README: all listed values are machine-learned estimates of what the stated method would give and should not be cited as calculations or measurements. Some random noise has been added.

The segregation energy (negative when the best interface site is more stable than a site inside the semiconductor) for an interstitial Al atom at the interface that Si(111) forms with Mo3P (remark: an idealized interface), according to estimated r2SCAN, is -2.7 eV.
The short answer is that the estimated r2SCAN bulk-to-interface segregation energy for the Pd_i defect sitting between the Ti (hcp) film and the Si(001) surface (remark: an idealized interface) is -2.5 eV.
The short answer is that the estimated r2SCAN segregation energy per dopant atom for an interstitial Ti atom sitting between the W film and the Si(110) surface (remark: an idealized interface) is about -1.7 eV.
Evaluating the segregation energy (final minus initial energy as the dopant leaves the semiconductor interior for the best interface site) for one Ag atom in an interstitial position at the Ge(111) face beneath a layer of PtGe2 (remark: an idealized interface) with estimated r2SCAN gives -1.6 eV.
Method: estimated r2SCAN; property: minimum segregation energy (interface minus semiconductor interior, at the most favourable site); structure: Pb (fcc) on SiGe(110) with one Al atom in place of a host Si atom at the interface (remark: an idealized interface); value: -0.5 eV.
Going by estimated r2SCAN, the bulk-to-interface segregation energy for the S interstitial at the Si(001) face beneath a layer of YGe (remark: an idealized interface) should be -3.4 eV.
Our estimated r2SCAN estimate of the solute segregation energy (energy with the dopant at its preferred interface site less that with it in the semiconductor) for Te on a host lattice site at the boundary between Si(001) and a film of Zr5Pb3 (relaxed from COD 1522609) (remark: an idealized interface) is about -2.06 eV.
The short answer is that the estimated r2SCAN interfacial segregation energy for an interstitial Co atom at the junction of IrGa and Si(110) (remark: an idealized interface) is -2.2 eV.
This section concerns a single vanadium interstitial at the Si(001) face beneath a layer of amorphous HfTiO4 (remark: an idealized interface; a learned potential made the glass), whose solute segregation energy (energy with the dopant at its preferred interface site less that with it in the semiconductor) in estimated r2SCAN is -0.1 eV.
[estimated r2SCAN] The best-site segregation energy for a single Zr interstitial where GdSi meets Si(110) (remark: an idealized interface) is about -3.8 eV.
With the estimated r2SCAN functional, the segregation energy per dopant atom for substitutional Ga on the Ge site at the Ge(001) face beneath a layer of Ga (remark: an idealized interface) works out to 0.0 eV.
The entry for one Be atom in place of a host Si atom placed at the YZn3-on-Si(110) interface (remark: an idealized interface) records the estimated r2SCAN interface segregation energy (referenced to the dopant inside the semiconductor, negative if the best interface site attracts it) as about -1.2 eV.
The table lists the estimated r2SCAN interface segregation energy (referenced to the dopant inside the semiconductor, negative if the best interface site attracts it) for Sn on a host lattice site where CuGa2 meets Si(111) (remark: an idealized interface) as about -0.6 eV.
At the estimated r2SCAN level, the dopant segregation energy (positive if the dopant prefers the semiconductor interior to every interface site) for Fe at an interstitial site at the boundary between Si(001) and a film of amorphous Al0.6Ti0.4O1.7 (remark: an idealized interface; a learned potential made the glass) is -0.7 eV.
